Estimates from a network trained on simulations for real and hypothetical materials.

ML-r²SCAN on a learned potential's paths gives In migration by the vacancy mechanism in In2AsP in P-4m2 (charge: 3, path: the easiest) a migration barrier of 1.6 eV.
ML-r²SCAN+rVV10 predicts that RaAg2GeSe4 (102) in I-42m has a valence band maximum below the vacuum level of 4.8 eV.
ML-r²SCAN+D3 gives SiAsSe glass (atomic ratio Si:As:Se = 22:18:60) (remark: a learned potential made the glass) a predicted energy gap excluding band tails of 2.1 eV.
ML-r²SCAN+rVV10 predicts that Ga8Si3GeO4 in P-1 has an effective mass of electrons of 0.27 mₑ.
ML-r²SCAN+rVV10 with HSE06 band edges gives a platinum manganese (110) (P4/mmm)/AlInAs2 (100) (P-4m2) [zincblende (110)] Schottky contact (remark: this method failed a lab check) an n-type SBH of 0.5 eV.
an ML model of a dielectric-dependent hybrid with spin–orbit coupling gives β-Ga2O3/β-Al0.75In0.5Ga0.75O3 on β-Al0.5In0.25Ga1.25O3(010) (remark: this method failed a lab check) a ΔEv (first layer relative to the second layer) of 0.0 eV.
ML-r²SCAN+rVV10 gives C18H32CdN6O8 in C2 a formation energy per atom of -0.4 eV atom⁻¹.
ML-hybrid DFT (HSE06) gives a zirconium atom occupying an yttrium lattice site (Zr_Y) in Y4Si2O7S3 in I41/amd (remark: further charges may be stable) a (0/-) thermodynamic transition level above the valence band edge of 3.3 eV.
ML-r²SCAN+rVV10 with HSE06 band edges predicts that monolayer MoSi2N4 on Ru(10-11) (remark: this method failed a lab check) has an n-type SBH of 0.1 eV.
ML-DFT (r2SCAN) gives CdHfN2 in P3m1 an average lattice thermal conductivity κL at room temperature without isotope scattering (Boltzmann transport equation, r2SCAN) of 7 W/m·K.
ML-DFT (r2SCAN) gives the a-ZrO2–crystalline Tc3Ta interface (remark: a learned potential made the glass; this method failed a lab check) a metal gate effective work function of 4.0 eV.
ML-DFT (r2SCAN) gives AgAuFeSnS4 in Pm a G of 14 GPa.
ML-r²SCAN+rVV10 predicts that Si–Al–Y–O–N glass (25.4 at.% Si, 10.1 at.% Al, 4.8 at.% Y, 32.8 at.% O and 26.9 at.% N) (remark: a learned potential made the glass) has a density (d) of 3.2 g/cm3.
ML-DFT (r2SCAN) predicts that Lu2YN3 in Immm has a bulk modulus K of 183 GPa.
ML-r²SCAN with HSE06 band edges predicts that O vacancy in In2Ti2O7 in C2/m (remark: further charges may be stable) has a (0/-) thermodynamic transition level above the valence band edge of 4.2 eV.
ML-DFT (r2SCAN) predicts that a dilute Al impurity in tungsten (W) in Pm-3n has a ΔH_sol (elemental solute reference) of 0.0 eV.
ML-DFT (r2SCAN) gives a neutral beryllium vacancy (V_Be) in BeS2O7 in P-1 (Be-rich) an energy of formation of 9.9 eV.
ML-RPBE gives Ce2GeTe2 (0001) in R-3m a DFT (RPBE) adsorption energy for H* of 0.5 eV.
ML-DFT (r2SCAN) predicts that Cd dissolved in Co (hcp) at 750 K has a free energy change per solute atom on segregation from the bulk to grain boundaries of -0.6 eV.
ML-DFT (r2SCAN) gives SbAs3O9 in Cc (remark: without LO-TO splitting) a highest optical phonon frequency at Γ of 981 cm^-1.
ML-hybrid DFT (HSE06) gives amorphous As oxynitride with 14% N (remark: a learned potential made the glass) a predicted bandgap with tail states of 3.6 eV.
ML-r²SCAN+rVV10 predicts that Ga4SiGe3Te9Se3 in Cmc21 has a formation energy per atom of -0.3 eV atom⁻¹.
ML-r²SCAN+U+rVV10 gives Mg2Co3HBrO7 in R3m a predicted band-gap energy of 1.2 eV.
ML-DFT (r2SCAN) predicts that SrZnCoRh9 in P3m1 has a bulk modulus K of 175 GPa.
ML-r²SCAN with hybrid band edges predicts that amorphous Ti0.6Nb0.4O2.2 on GaN (remark: a learned potential made the glass; this method failed a lab check) has a conduction-band offset ΔEc (barrier for electrons) of 0.7 eV.
ML-hybrid DFT (HSE06) gives a fluorine atom occupying a selenium lattice site (F_Se) in CsAsSe2 in Pbca (remark: further charges may be stable) a (0/-) thermodynamic transition level above the valence band edge of 1.2 eV.
ML-HSE06 with spin–orbit coupling predicts that In0.25Ga0.75P/In0.125Al0.3125Ga0.5625As on GaAs(001) (remark: this method failed a lab check) has a ΔEc (second layer relative to the first layer) of -0.1 eV.
ML-hybrid DFT (HSE06) predicts that Ba2Be2ThO6 (110) in C2/m (from the bulk band edges) has a valence band maximum below the vacuum level of 5.4 eV.
ML-r²SCAN with HSE06's shift predicts that Sr29.9Ti13.4O56.7 glass (remark: a learned potential made the glass; this method failed a lab check) has a predicted optical band gap (Tauc) of 4.7 eV.
ML-DFT-PBEsol gives Hf5In6SnB2Sb in P3m1 a bulk modulus K of 91 GPa.
ML-DFT (r2SCAN) predicts that an amorphous SiO2/HfO2 gate stack with 50% Tb–50% Te oxide dipole layer (remark: a learned potential made the glass; this method failed a lab check; the HfO2 is largely crystalline) has a threshold-voltage change (ΔVTH) of -0.50 V.
ML-DFT (r2SCAN) predicts that Sr5OS4 in Cmc21 has a r2SCAN electronic dielectric constant of 4.1.